Surrogate-model predictions

With ML-estimated r2SCAN+rVV10, we obtain for MgSiN2(100) (Pna21) on a Te3SeO8(001) (P-1) substrate a work of separation (WoS) of 1.14 J/m2.